Surrogate-model predictions

ML-HSE06 predicts that F at an O site beside C on the O site in HfSiO4 in I41/amd (remark: shallow levels aren't counted) has a thermodynamic +7/+5 level above the valence band of 1.35 eV. estimated HSE06 gives interstitial F next to interstitial Na in monoclinic ZrO2 a binding energy for all-neutral constituents of 4.45 eV.